Estimated by a model fitted to DFT

According to ML-HSE06, an extra, interstitial Cu atom beside a Ti atom occupying a Ga site in β-Ga2O3 has a binding energy with the Fermi level at the host's own trapped hole's level of -0.76 eV.
At the surrogate HSE06 level, Sc at a site normally held by Si and substitutional O on the Si site on neighbouring sites in 4H-SiC (remark: shallow levels aren't counted) shows an energy of the +1/0 transition above the valence band top of 1.04 eV.